ML-r2SCAN with HSE06 band edges predicts that Ti_{Sn} in Er3CuSnS7 in P63 (under the most favorable growth conditions for the defect) (remark: further charges may be stable) has a formation energy for EF in the middle of the band gap of 0.91 eV.
ML-r2SCAN with HSE06 band edges predicts that N_{O} in La3ScO6 in R-3 (under the most favorable growth conditions for the defect) (remark: further charges may be stable) has a formation energy for EF in the middle of the band gap of 1.37 eV.
ML-r2SCAN with HSE06 band edges gives Cu_{Zn} in Ba2ZnSi2O7 in C2/c (under the most favorable growth conditions for the defect) (remark: further charges may be stable) a formation energy for EF in the middle of the band gap of 0.38 eV.
an ML model of the study of a defect (r2SCAN, against HSE06's band edges) gives Ni_{Ta} in L-LiTa3O8 (remark: further charges may be stable) a mid-gap defect formation energy in the most favourable chemical-potential limit of 1.96 eV.